Machine-learning estimates for known or invented materials (not simulated directly)

With ML-r2SCAN, we obtain for the Ni3Sn4/CdTe(001) contact a specific interfacial energy of 0.78 J/m².

With ML-r2SCAN, we obtain for orthorhombic Rh2Y3Si2 (space group #57) a modulus of elasticity in shear of 51 GPa.

Calculations on Sb26Te21S53 glass with ML-r2SCAN (remark: a learned potential made the glass) yield a DC dielectric constant of 23.1.

Calculations on orthorhombic CuZnLaGe2Si (space group #69) with ML-r2SCAN yield a plasma energy ħω_p of 3.44 eV.

With ML-r2SCAN, we obtain for 65B2O3–18Ga2O3–17In2O3 glass (mol%) (remark: a learned potential made the glass) a DC dielectric constant of 6.95.

With ML-r2SCAN+rVV10, we obtain for an AgMg(110)/PtSi(210) (MnP type) stack (remark: this method failed a lab check) an interfacial cleavage energy of 2.20 J/m².

With ML-HSE06 + SOC, we obtain for the interface of InAs with In0.3125Ga0.6875As0.5Sb0.5 on In0.75Al0.25As(001) (remark: this method failed a lab check) a VBO (InAs − In0.3125Ga0.6875As0.5Sb0.5) of -0.33 eV.

Calculations on orthorhombic BiSc2S4 (space group #55) with ML-r2SCAN yield a predicted band-gap energy of 0.00 eV.